Machine-learning estimates, not calculations

{"formula": "Cr (110) on top of SnO2 (110)", "xc": "surrogate r2SCAN+rVV10", "remark": "this method failed a lab check: a work of adhesion's change between two substrates", "work of separation [J/m²]": 2.86}
{"formula": "W (110) (Pm-3n) on LiOH (001) (P4/nmm)", "xc": "surrogate r2SCAN+rVV10", "remark": "this method failed a lab check: work of separation", "work of separation [J/m²]": 0.71}
{"formula": "Pd7Se4 (110) (P21212) on SrSn (111) (Cmcm)", "xc": "surrogate r2SCAN+rVV10", "work of separation [J/m²]": 1.9}
{"formula": "Pm-3m TbZn(100) on Pnma ScAlO3(001)", "xc": "surrogate r2SCAN+rVV10", "remark": "this method failed a lab check: work of separation", "work of separation [J/m²]": 1.95}
{"formula": "TbMg (100) (Pm-3m) on CaS (100) (Fm-3m)", "xc": "surrogate r2SCAN+rVV10", "remark": "this method failed a lab check: work of separation", "work of separation [J/m²]": 0.96}
{"formula": "ZrO2 (001) (P42/nmc) on SrSiO3 (11-1) (C2/c)", "xc": "surrogate r2SCAN+rVV10", "work of separation [J/m²]": 1}
{"formula": "Ir (110) (Fm-3m) on ZrN (100) (Fm-3m)", "xc": "surrogate r2SCAN+rVV10", "work of separation [J/m²]": 3.66}
{"formula": "SrNbO3 (100) (Pnma) on TlBiTe2 (10-14) (R-3m)", "xc": "surrogate r2SCAN+rVV10", "remark": "this method failed a lab check: work of separation", "work of separation [J/m²]": 1.42}
{"formula": "P63/mmc Re(0001) on I4/mmm WSi2(001)", "xc": "surrogate r2SCAN+rVV10", "work of separation [J/m²]": 4.47}
{"formula": "RuSi (100) (P213) on LaOF (001) (P4/nmm)", "xc": "surrogate r2SCAN+rVV10", "work of separation [J/m²]": 0.97}
{"formula": "Cd (0001) on top of YAlO3 (001)", "xc": "surrogate r2SCAN+rVV10", "remark": "this method failed a lab check: a work of adhesion's change between two substrates", "work of separation [J/m²]": 0.63}
{"formula": "Sc2C (01-11) (P-3m1) on SnO2 (110) (P42/mnm)", "xc": "surrogate r2SCAN+rVV10", "remark": "this method failed a lab check: work of separation", "work of separation [J/m²]": 3.35}
{"formula": "Ti5Si3 (10-11) (P63/mcm) on IrGe (101) (Pnma)", "xc": "surrogate r2SCAN+rVV10", "work of separation [J/m²]": 4.23}
{"formula": "TiSe2 (0001) (P-3m1) on Cd (0001) (P63/mmc)", "xc": "surrogate r2SCAN+rVV10", "work of separation [J/m²]": 0.66}
{"formula": "Al3Sc (111) on top of SrMoO3 (110)", "xc": "surrogate r2SCAN+rVV10", "remark": "this method has passed no lab check, and failed one on pairs that react", "work of separation [J/m²]": 1.92}
{"formula": "Mg (0001) on top of MgTiO3 (10−14)", "xc": "surrogate r2SCAN+rVV10", "remark": "this method failed a lab check: a work of adhesion's change between two substrates", "work of separation [J/m²]": 0.9}
{"formula": "PdCu3 (110) (Pm-3m) on Bi2Se3 (0001) (R-3m)", "xc": "surrogate r2SCAN+rVV10", "remark": "this method failed a lab check: work of separation", "work of separation [J/m²]": 1.26}
{"formula": "CdSe (11-20) (P63mc) on SrWO4 (101) (I41/a)", "xc": "surrogate r2SCAN+rVV10", "work of separation [J/m²]": 0.46}
{"formula": "InN (10-10) (P63mc) on AlInN2 (100) (Pmc21) [wurtzite (11-20)]", "xc": "surrogate r2SCAN+rVV10", "work of separation [J/m²]": 1.99}
{"formula": "YbIn (100) (Pm-3m) on Cu15Si4 (110) (I-43d)", "xc": "surrogate r2SCAN+rVV10", "work of separation [J/m²]": 2.69}
{"formula": "Al(001) on TiAl-ended Ti3AlC(001) (antiperovskite structure)", "xc": "surrogate r2SCAN+rVV10", "remark": "this method has passed no lab check, and failed one on pairs that react", "work of separation [J/m²]": 2.49}
{"formula": "Pnma ZrPtGe(100) on F-43m ZnSe(110)", "xc": "surrogate r2SCAN+rVV10", "remark": "this method failed a lab check: work of separation", "work of separation [J/m²]": 2.04}
{"formula": "FeAs2 (010) (Pnnm) on TiO2 (112) (I41/amd)", "xc": "surrogate r2SCAN+rVV10", "work of separation [J/m²]": 1.24}
{"formula": "I4/mmm Gd2BiO2(103) on Immm K2PtS2(011)", "xc": "surrogate r2SCAN+rVV10", "remark": "this method failed a lab check: work of separation", "work of separation [J/m²]": 0.66}